Properties predicted by machine learning (not simulated directly).

| Formula | Method | Remark | n-type barrier height [eV] |
|---|---|---|---|
| Ca₂N/single-layer MoSe₂ contact | ML-r2SCAN+rVV10 with HSE06 band edges | this method failed a lab check | 0.53 |
| Pb(110)/single-layer MoSi₂N₄ contact | ML-r2SCAN+rVV10 with HSE06 band edges | this method failed a lab check | 0.12 |
| PtTe₂/single-layer SnS contact | ML-r2SCAN+rVV10 with HSE06 band edges | this method failed a lab check | 1.15 |
| NiSi₂(110)/single-layer WSSe (S side down) contact | ML-r2SCAN+rVV10 with HSE06 band edges | this method failed a lab check | 0.87 |